Estimates for ideal, clean interfaces

[ML-predicted r2SCAN+rVV10] Fm-3m BaF2(110) on Cc Cu2SnS3(010): work of separation = 0.61 J/m^2
[ML-predicted r2SCAN+rVV10] Cu(111) on top of SrSn(001): work of separation = 1.71 J/m^2
[ML-predicted r2SCAN+rVV10] TiAl₃(112) on top of CuInS₂(103) (remark: this method failed a lab check: work of separation): work of separation = 1.72 J/m^2
[ML-predicted r2SCAN+rVV10] Yb₃Si₅(10-11) on top of Mo₃Ga(110): work of separation = 3.77 J/m^2